Estimates, from a fitted model

Columns: ML-estimated band-gap energy [eV]; ML-estimated highest zone-centre phonon frequency [cm-1]; ML-estimated electronic permittivity; ML-estimated volume modulus [GPa]; ML-estimated thermal conductivity [W/mK]
neodymium erbium oxide Nd₁.₉₇Er₀.₀₃O₃: 4.76, 521, 4.1, 140, 3.05
FeP4S4Cl3: 1.96, 567, 5.7, 20, 3.07
sodium potassium vanadium oxide Na₀.₈₅K₀.₁₅V₂O₅: 0.91, 992, 5.2, 55, 2.59
H₅V₀.₀₈As₂.₉₂O₁₀: 3.94, 2498, 2.8, 35, 3.13
lithium zinc gallium phosphide LiZnGaP₂: 1.91, 398, 9, 67, 6.8
BiI₀.₄Br₀.₆: 0.17, 143, 9, 19, 0.60
cesium lithium cadmium selenide Cs₂Li₂Cd₃Se₅: 2.29, 321, 5.0, 28, 0.89
GeIn2Se4: 1.44, 253, 9, 36, 0.80
SrFe₂Cu₈Ge₄O₁₅: 2.01, 757, 4.6, 110, 1.74
CrS₀.₃O₀.₇Br: 1.70, 642, 5.3, 22, 4.96
DyAs5: 0.51, 265, 15, 61, 2.13
Se2Hg2H2O9: 3.54, 1757, 3.4, 45, 1.32
Li₂Al₂GeS₆: 3.83, 514, 4.4, 34, 2.73
Na₀.₄₇₅Cu₀.₀₂₅GePb₁.₇₅S₄: 1.96, 428, 7.3, 32, 0.62
Bi₃Sb₀.₉₄V₀.₀₆O₇: 2.94, 772, 5.4, 78, 1.11
K₃Ga₃Ge₆.₈Sn₀.₂Se₂₀: 2.29, 329, 6.0, 24, 0.70
zinc copper oxide Zn₀.₃₅Cu₁.₆₅O: 2.04, 614, 6.6, 110, 2.92
Rb2In2Sb2S7: 2.31, 362, 5.3, 20, 0.77
InAs₀.₂₂P₀.₇₈: 1.17, 324, 10, 65, 16.8
terbium iron palladium sulfide Tb₄Fe₃Pd₃S₁₅: 0.72, 376, 10, 73, 2.57
GaSb₀.₁₅As₀.₈₅: 1.03, 267, 12, 71, 11.7
gallium tin telluride Ga₄SnTe₇: 1.23, 238, 10, 27, 0.97
In₂TeS₀.₄Se₁.₆: 1.55, 317, 6.2, 22, 0.83
yttrium lead oxide Y₂Pb₂O₇: 2.79, 680, 4.8, 160, 1.76
ZnAg₂(PS₃)₂: 2.65, 588, 6.0, 35, 0.71
CoSb₁.₅As₁.₅: 0.33, 307, 26, 110, 10.1
Nd₂SiTe₃: 0.81, 313, 12, 46, 1.10
BiHTeO₅: 3.02, 1589, 4.7, 90, 1.86
silver mercury sulfide Ag₂Hg₃S₄: 1.78, 351, 7.3, 33, 0.466
silver bismuth gadolinium selenide AgBi₀.₉Gd₀.₁Se₂: 0.59, 167, 18, 55, 0.428
K2NaH4S2NO8: 6.50, 2520, 2.3, 28, 0.88
P₂S₂.₉₈O₀.₀₂: 3.04, 597, 5.6, 14, 2.35